# Predictions of a model fitted to DFT for possibly hypothetical materials (not simulated directly)

P63mc KSnAs(10-10) on I-42m Zr3GeO8(001) by ML-r²SCAN+rVV10 with HSE06 band edges → VBM of the film relative to the substrate 4.85 eV
tetragonal Dy2Ge2O7 by ML-PBEsol+U (remark: without LO-TO splitting) → highest phonon wavenumber at q = 0 (without LO–TO splitting) 875 1/cm
a-Hf0.6Si0.4O2/monolayer MoS2 interface by ML-r²SCAN with hybrid band edges (remark: a learned potential made the glass; this method failed a lab check) → CBM of the insulator relative to the semiconductor 2.45 eV
non-crystalline AsTeS (atomic ratio As:Te:S = 14:62:24) by ML-r²SCAN+rVV10 (remark: a learned potential made the glass) → formation energy per atom 0.09 eV atom⁻¹
Sc6Si2Al (space group Immm) by ML-r2SCAN → modulus of rigidity 54 GPa
NaRhSi (space group C2/m) by ML-r²SCAN, quasi-harmonic to first order → r²SCAN orientation-averaged coefficient of linear thermal expansion at room temperature 17.7 ppm/°C
bilayer of CaBiTe3 by ML-r²SCAN+rVV10 (remark: this method failed a lab check) → energy per unit area required to separate the layers 0.327 J m-2
In0.125Al0.5625Ga0.3125Sb/Ga0.1875Al0.8125Sb heterojunction, strained to GaSb (110) by ML-HSE06 + spin-orbit coupling (remark: this method failed a lab check) → CBM of the second layer relative to the first layer 0.06 eV
non-crystalline Te₆₀Si₂₃Se₁₁Ti₆ by ML-r²SCAN+rVV10 (remark: a learned potential made the glass) → density 4.50 g/cm^3
tetragonal Heusler Rh2FeSb (107) by ML-RPBE → DFT-RPBE adsorption energy E_ads of H -0.41 eV
GePbBr2F2 (space group R-3m) by ML-r²SCAN+rVV10 → hole effective mass 1.78 m0
non-crystalline Zr–W–Ti–O (10.5 at.% Zr, 9.9 at.% W, 9.6 at.% Ti and 70 at.% O) by ML-r²SCAN+rVV10 (remark: a learned potential made the glass) → formation energy per atom -2.98 eV atom⁻¹
Y2Ag3In (space group R3) by ML-r2SCAN → formation energy per atom -0.35 eV atom⁻¹
non-crystalline Hf–Zr–Ba–O (15.7 at.% Hf, 11.3 at.% Zr, 9.5 at.% Ba and 63.5 at.% O) by ML-r²SCAN+rVV10 (remark: a learned potential made the glass) → Young's modulus 94 GPa
Sr2Sc2Al4Pt7Au4 (space group P4/mmm) by ML-r2SCAN → predicted energy gap 0.00 eV
Nb2Pd3Se8 (space group Pbam), Cu_i, at the chemical potential limit most favorable to the defect by ML-r²SCAN with HSE06 band edges (remark: further charges may be stable) → defect formation energy at mid-gap 0.30 eV
LiMg(SO4)F (space group P-1), T = 300 K by ML-r²SCAN+U → isotope-pure lattice thermal conductivity (LTC) 3.5 W/mK
SiMn(CN)3 (space group P-1) by ML-r2SCAN → m_e* 3.6 m0
film of hexagonal Cr2AlC(0001) on orthorhombic BaMgF4(010) by ML-r²SCAN+rVV10 with HSE06 band edges (remark: this method failed a lab check) → n-type SBH 2.29 eV
MoIr2 (space group P21/m) by ML-r2SCAN → plasma frequency ω_p 4.02 eV
Ag(111)/AlN(11−20) stack by ML-r²SCAN+rVV10 with HSE06 band edges → n-type SBH 3.01 eV
6H SiC(0001)B with a tetragonal FeGa3(111) overlayer by ML-r²SCAN+rVV10 with HSE06 band edges → VBM of the film relative to the substrate 0.98 eV
In4Sn3O12 (space group P1), In_Sn, at the chemical potential limit most favorable to the defect by ML-r²SCAN with HSE06 band edges (remark: further charges may be stable) → defect formation energy at mid-gap 1.32 eV
MgInSe2 (space group P3m1) by ML-r²SCAN and r²SCAN+rVV10 → ε_inf 6.14